Surrogate-model predictions

At the ML-HSE06 level, the 1NN complex of an interstitial Cr atom with Sr occupying one Al site in w-AlN shows a complex binding energy with E_F at the conduction band's bottom of 0.31 eV. According to surrogate HSE06, a nearest-neighbor pair of a Ta atom occupying a Hf site and Lu replacing a Hf atom in polar orthorhombic HfO2 has an association energy for Lu_Hf(-1) + Ta_Hf(-2) → Lu_Hf–Ta_Hf(-3) of -0.07 eV. According to ML-HSE06, zinc substituting for silicon paired with an extra, interstitial hydrogen atom in 3C-SiC has a binding energy of the neutral pair of 3.46 eV. According to ML-HSE06, Li on the Al site beside C substituting for Al in α-Al2O3 has a fixed-charge binding energy for C_Al(+1) + Li_Al(0) → C_Al–Li_Al(+1) of 1.66 eV. At the surrogate HSE06 level, substitutional lithium on the lanthanum sublattice next to interstitial hydrogen in A-La2O3 shows a binding energy (positive if they attract) (Li_La(0) + H_i(+1) → Li_La–H_i(+1)) of 0.83 eV. According to estimated HSE06, one Ta atom in place of a host Ga atom paired with Te substituting for As at nearest-neighbour distance in zinc-blende GaAs has a binding energy (positive if they attract) (Ta_Ga(+1) + Te_As(+1) → Ta_Ga–Te_As(+2)) of -0.24 eV. At the ML-HSE06 level, the F_N-V_N pair in wurtzite GaN shows a binding energy with pair and constituents neutral of 0.84 eV. At the ML-predicted HSE06 level, the Si_N-Be_i complex in c-BN (remark: shallow levels aren't counted) shows a +3/+2 thermodynamic level (from VBM) of 0.08 eV.